Estimates, from a fitted model

For each compound: ML-estimated formation enthalpy [eV/atom]; ML-estimated compression modulus [GPa]; ML-estimated characteristic Debye temperature [K]; ML-estimated mean atomic volume [Å³]
ZrFe8 | -0.09, 141, 408, 13.05
V14CoCu20 | 0.04, 160, 398, 12.59
Rb8Ca2PBr15 | -1.88, 14.2, 139, 37.1
cerium(IV) germanate | -2.84, 171, 438, 12.67
LuRhS3 [Pnma, #62] | -1.36, 108, 305, 17.94
Cs2MnSb2Br10 | -1.13, 12.9, 116, 35.6
VS0.6258Te0.4172 | -0.90, 89, 326, 17.01
TbTl2BrO4 | -1.85, 68, 209, 18.00